Estimates, from a fitted model

Columns: ML-estimated band-gap energy [eV]; ML-estimated highest zone-centre phonon frequency [cm⁻¹]; ML-estimated Debye characteristic temperature [K]
FeSbCl7 is 2.3 375 160
GeI₃Tl is 1.8 171 110
AgIn₂S₆Sb is 1.7 351 220
CrO₃Si is 3.0 1006 580
Sb₀.₈₆₆Ga₀.₈In₀.₂As₀.₁₃₄ is 0.55 243 260
FPS is 3.8 716 200
gadolinium europium molybdenum oxide (Gd₁.₈Eu₀.₂Mo₃O₁₂) is 3.5 951 330
OPTm [F4̄3m, #216] is 0.9 566 350
tantalum ruthenium fluoride (Ta₀.₉₅Ru₀.₀₅F₅) is 3.7 829 200
ordered ZrSe₀.₅S₂.₅ is 1.8 480 280
In₂P₂Rb₂S₉ is 3.0 572 210
Sr₁.₀₀₂Sb₀.₀₂₈Te₀.₈₇₃S₀.₀₉₇ [F4̄3m, #216] is 3.1 167 210
Ba₀.₉Sr₀.₁La₂Ti₃O₁₀ is 3.4 841 460
platinum tin sulfide (PtSnS₄) is 1.4 358 250
Na₃TeCl₀.₅F₀.₅O₄ is 4.2 834 330
lithium cerium telluride (Li₃CeTe₂) is 1.4 307 230
Cl₀.₀₃F₁.₉₇ [P6₃/mmc, #194] is 5.3 1162 160
AsBr₂O₆Tm₃ is 4.4 811 310
MgSi₀.₉₇Ti₀.₀₃O₃ is 5.8 1004 820
CoS0.95W0.05O4 is 3.8 1266 470
Cl₃Gd₃S₆W is 2.1 440 240
Rb3Ta3(ClO6)2 [P-62m] is 4.2 1017 260
KAlB14 is 1.5 1120 1100
scandium iron nitride (ScFeN₂) is 0.8 685 550
Bi0.86Sb1.14Te2S is 0.31 204 180
rubidium bismuth sulfide (RbBiS₃) is 1.6 374 170
silver tin phosphide (AgSnP) [P6₃mc, #186] is 0.9 332 210
As₅Cs₅Mo₃Se₁₆ is 1.2 327 140
Ba0.7Sr0.3HI is 4.0 725 180
potassium sodium oxide (KNaO) [Fm3̄m, #225] is 3.4 300 370
Te₀.₂As₈Se₈.₈ is 1.7 269 170
BrPSe [C2/m, #12] is 2.3 447 150